Crystal; Space group; Method; Average sound speed v_avg [km/s]
Sc20Ga5Fe2Cu10Ru3; I4/mmm; ML-r2SCAN; 3.31
orthorhombic La3V7Mo6N18; Immm; ML-r2SCAN; 4.96